Output of a DFT surrogate

Nb(110) on TaN(10−10) (tungsten carbide structure) by ML-r2SCAN+rVV10 (remark: this method failed a lab check) -> work of separation 3.8 J/m²
La(111) on MoSi2(001) (molybdenum disilicide structure) by ML-r2SCAN+rVV10 (remark: this method failed a lab check) -> work of separation 3.2 J/m²
V(110) deposited on KTaO3(110) (cubic perovskite type) by ML-r2SCAN+rVV10 (remark: this method failed a lab check) -> work of separation 2.4 J/m²
Ni(111) deposited on C(111) (diamond structure) by ML-r2SCAN+rVV10 (remark: this method failed a lab check) -> work of separation 2.3 J/m²